ML estimates for real and hypothetical materials.

ML-DFT-r2SCAN gives monoclinic Hg2Ba2ZnSe5 (space group No. 5) a predicted bandgap energy of 1.3 eV.
ML-r2SCAN+D4 predicts that orthorhombic MnNb12Tl12Pd2O45 (space group No. 36) has a predicted bandgap energy of 0.6 eV.
ML-DFT-r2SCAN predicts that orthorhombic Li2Ni3N6 (space group No. 51) has a predicted bandgap energy of 0.0 eV.
ML-DFT-r2SCAN gives cubic La2Os2S7 (space group No. 227) a predicted bandgap energy of 0.0 eV.
ML-DFT-r2SCAN gives K2NaAs (space group P213) a predicted bandgap energy of 0.9 eV.
ML-r2SCAN+U predicts that monoclinic CaY3Mn4O10 (space group No. 7) has a predicted bandgap energy of 0.8 eV.
ML-r2SCAN+U predicts that orthorhombic CaNiVO(PO4)2 (space group No. 62) has a predicted bandgap energy of 1.8 eV.
ML-r2SCAN+rVV10 gives BaCdAs (space group C2/m) a predicted bandgap energy of 0.6 eV.
ML-DFT-r2SCAN gives orthorhombic Ca3RhSi3 (space group No. 63) a predicted bandgap energy of 0.0 eV.
ML-r2SCAN+rVV10 gives trigonal FAl2As2 (space group No. 143) a predicted bandgap energy of 0.2 eV.
ML-r2SCAN+rVV10 predicts that ZnAg (space group Cmcm) has a predicted bandgap energy of 0.0 eV.
ML-rev-vdW-DF2 predicts that tetragonal Sr3HfAl24Sn3O47 (space group No. 119) has a predicted bandgap energy of 3.8 eV.
ML-DFT-r2SCAN gives tetragonal Pr6Nb2Sb9Te7 (space group No. 123) (remark: 4f levels left out) a predicted bandgap energy of 0.0 eV.
ML-DFT-r2SCAN gives tetragonal Sr5Ca3Ti24Pt3 (space group No. 99) a predicted bandgap energy of 0.0 eV.
ML-DFT-r2SCAN gives tetragonal Te4Pt5Ga (space group No. 123) a predicted bandgap energy of 0.0 eV.
ML-r2SCAN+U+rVV10 predicts that monoclinic LiTlMnBr4 (space group No. 6) has a predicted bandgap energy of 3.8 eV.